# A fitted model's guesses for possibly hypothetical materials

Compound & Space group & Method & Result \\
\hline
In8Au7S15(1 0 2) surface & Pm, monoclinic & ML-RPBE & adsorption energy of O by RPBE 1.5 eV \\
Co6SiSn(1 0 1) surface & P42/mnm, tetragonal & ML-RPBE & adsorption energy of N by RPBE -0.2 eV \\
molybdenum hemicarbide(11-21) surface & P-31m, trigonal & an ML model of the study of adsorption in HSE06 (starting from r²SCAN's structures) & adsorption energy of H by HSE06 -1.2 eV \\
Nb2Pd5Pt5(3 1 1) surface & C2/m, monoclinic & an ML model of the study of adsorption in HSE06 (starting from r²SCAN's structures) & adsorption energy of H by HSE06 -0.7 eV \\